Estimates, from a fitted model

# ML-estimated rigidity modulus [GPa]
Mn0.71Zn0.29O | 57
AsNF2 | 6.6
Ba0.42Ge1.25Ni4Sb10.75 | 42.3
CeF0.1Br2.9 | 13.1
Sr7Ni3 | 8.5
Cr2Nb2Se11 [R-3m, rhombohedral] | 22.0
CeEr | 18.5
Ge3W5 | 107
BaInNi5 | 39.5
Hf2GaC | 104
TiSi3C2 | 108
Sr3N2(IrO4)3 [Ia-3d, cubic] | 37.8
Ir6AlSiN4 | 101
Ta5GeHf2 | 90
Cs2.4Rb1.6As2O7 | 12.7
Ga4MgTi6Si | 68
Mn3Ge2 | 61
TmZn0.5Cu0.5 | 31.1
Y2Al2Cu3Ag2O10 | 54
Rb3Pr3V2As2O16 | 29.9
Sr2Ag5SbP2 | 28.6
LiHoZnO3 | 56
Pd14OSi | 48.3
Ru0.85Cu0.15 | 147